Q: What does ML-DFT-r2SCAN give for the largely disordered Au3Cr–a-Al2O3 interface, with 2 O/nm² at the interface (remark: a learned potential made the glass)?
A: The rigid work of separation is 1.77 J/m^2.

Q: What does ML-DFT-r2SCAN give for largely disordered CaPt on amorphous ZrO2 with 2 O/nm² between them (remark: a learned potential made the glass)?
A: The rigid work of separation is 3.68 J/m^2.

Q: What does ML-DFT-r2SCAN give for the AuSi–a-ZrO2 interface (remark: a learned potential made the glass)?
A: The rigid work of separation is 1.69 J/m^2.

Task: estimate the ML-DFT-r2SCAN result for the Zn3Nb–a-HfO2 interface (remark: a learned potential made the glass).
Answer: rigid work of separation 1.16 J/m^2

Task: estimate the ML-DFT-r2SCAN result for the crystalline NbAlC2–a-HfO2 interface, with 7 O/nm² at the interface (remark: a learned potential made the glass).
Answer: rigid work of separation 3.24 J/m^2

Q: What does ML-DFT-r2SCAN give for the Fe3Ta–a-ZrO2 interface, with 2 O/nm² at the interface (remark: a learned potential made the glass)?
A: The rigid work of separation is 3.29 J/m^2.

Q: What does ML-DFT-r2SCAN give for the Mo3Sn–a-ZrO2 interface, with 4.5 O/nm² at the interface (remark: a learned potential made the glass)?
A: The rigid work of separation is 2.51 J/m^2.

Q: What does ML-DFT-r2SCAN give for the largely disordered AgZr–a-SiO2 interface (remark: a learned potential made the glass)?
A: The rigid work of separation is 1.77 J/m^2.

Q: What does ML-DFT-r2SCAN give for Pt3Tl on amorphous ZrO2 with 4.5 O/nm² between them (remark: a learned potential made the glass)?
A: The rigid work of separation is 2.17 J/m^2.

Q: What does ML-DFT-r2SCAN give for crystalline Ta3ZrN4 on amorphous Al2O3 with 4.5 O/nm² between them (remark: a learned potential made the glass)?
A: The rigid work of separation is 4.15 J/m^2.

Q: What does ML-DFT-r2SCAN give for crystalline Ru3Ta on amorphous ZrO2 (remark: a learned potential made the glass)?
A: The rigid work of separation is 2.86 J/m^2.

Q: What does ML-DFT-r2SCAN give for the Pt3Ga–a-HfO2 interface (remark: a learned potential made the glass)?
A: The rigid work of separation is 1.44 J/m^2.

Task: estimate the ML-DFT-r2SCAN result for the Ti3Hf–a-HfO2 interface, with 2 O/nm² at the interface (remark: a learned potential made the glass).
Answer: rigid work of separation 4.04 J/m^2

Q: What does ML-DFT-r2SCAN give for the CuTa–a-ZrO2 interface, with 4.5 O/nm² at the interface (remark: a learned potential made the glass)?
A: The rigid work of separation is 3.36 J/m^2.

Q: What does ML-DFT-r2SCAN give for crystalline Rh3Nb on amorphous HfO2 (remark: a learned potential made the glass)?
A: The rigid work of separation is 2.75 J/m^2.

Q: What does ML-DFT-r2SCAN give for Ga3Cu on amorphous ZrO2 with 4.5 O/nm² between them (remark: a learned potential made the glass)?
A: The rigid work of separation is 2.62 J/m^2.